Surrogate-model predictions (not first-principles results):

Compound, Space group, Case, Theory, Result
triclinic Mg₄TeSe₂O(1 0 0) slab, "P-1, No. 2", from the bulk band edges, ML-hybrid DFT (HSE06), IP 5.62 eV
rhombohedral Ga₄Co₃Cu₂AgRh, "R-3m, No. 166", -, ML-DFT (r2SCAN), predicted band gap 0.00 eV